Machine-learning estimates, not calculations

crystal & theory & remark & W_sep [J m⁻²] \\
\hline
Cmcm NiB(010) on P-62m NaO(10-10) & ML-estimated r2SCAN+rVV10 & this method failed a lab check: work of separation & 1.3 \\
ZnAl₂S₄(110)/AlAs(110) stack & ML-estimated r2SCAN+rVV10 & - & 0.7 \\